## Rb2NbBiTe4 in C2/c
ML-r2SCAN+rVV10 results
remark: without LO-TO splitting
top zone-centre optical mode: 221 cm⁻¹

## NdV3O9 in P21/m
ML-r2SCAN meta-GGA results
remark: without LO-TO splitting
top zone-centre optical mode: 1016 cm⁻¹

## MoS7F48 in Im-3m
ML-r2SCAN meta-GGA results
remark: without LO-TO splitting
top zone-centre optical mode: 999 cm⁻¹

## Lu3Hf2N4 in R-3m
ML-r2SCAN meta-GGA results
remark: without LO-TO splitting
top zone-centre optical mode: 566 cm⁻¹

## Li2Zn4W4GeO16F6 in C2/m
ML-r2SCANh results
remark: without LO-TO splitting
top zone-centre optical mode: 962 cm⁻¹

## Sb3Ru2Au3C12N12 in P-31m
ML-r2SCAN meta-GGA results
remark: without LO-TO splitting
top zone-centre optical mode: 2395 cm⁻¹

## Sr6Mg23 in Fm-3m
ML-r2SCAN meta-GGA results
remark: without LO-TO splitting
top zone-centre optical mode: 264 cm⁻¹

## SrTh2Cu4SO12 in P43
ML-r2SCAN meta-GGA results
remark: without LO-TO splitting
top zone-centre optical mode: 928 cm⁻¹

## CsAuSe in Cmcm
ML-r2SCAN+rVV10 results
remark: without LO-TO splitting
top zone-centre optical mode: 232 cm⁻¹

## Zn2Ti3O8 in R32
ML-r2SCANh results
remark: without LO-TO splitting
top zone-centre optical mode: 745 cm⁻¹

## CsICl2 in R-3m
ML-r2SCAN+rVV10 results
remark: without LO-TO splitting
top zone-centre optical mode: 264 cm⁻¹

## K2WO2(P2O7) in P-1
ML-HSE06 hybrid DFT results
remark: without LO-TO splitting
top zone-centre optical mode: 1246 cm⁻¹